Estimated by a model fitted to DFT

cubic BAs(111)B/SiO2(110) (I-42d) stack
functional: ML-r²SCAN+rVV10
work of separation: 1.68 J/m²

R-3m RbTbSe2(10-11) on P3121 Se(10-10)
functional: ML-r²SCAN+rVV10
work of separation: 0.33 J/m²